# Surrogate-model predictions for known or invented materials

[ML-r2SCAN meta-GGA] Hf6C2N5 (#5): vibrational zero-point energy = 66.7 meV/atom
[ML-r2SCAN meta-GGA] Sr3TbZn3In5Pt3 (#35): longitudinal sound velocity = 3.47 km s⁻¹